At the ML-r2SCAN level, Sr2Au4Zn3As [P-4m2, #115] shows a minimum Drude plasma frequency over polarization directions of 2.41 eV.
At the ML-r²SCAN with spin–orbit coupling level, Rb6TeWF15 [P4/mbm] shows a conduction-band spin splitting of 0.0 meV.